Values estimated by a neural network for materials that may not exist (not simulated directly):

When rhombohedral BaTiO3(11-20) covered by AuI(001) is calculated with ML-r2SCAN+rVV10 (remark: this method failed a lab check), the work of separation is 0.27 J/m².
When TeO3(11-20) covered by rhombohedral MoS2(0001) is calculated with ML-r2SCAN+rVV10 (remark: this method failed a lab check), the work of separation is 0.49 J/m².
We ran ML-r2SCAN+rVV10 on WO3(001) covered by Ta2Se3(10-1) (remark: this method failed a lab check) and found that its work of separation is 0.51 J/m².
We ran ML-r2SCAN+rVV10 on P-3m1 Ta2C(0001) on F-43m BAs(110) (remark: this method failed a lab check) and found that its work of separation is 3.60 J/m².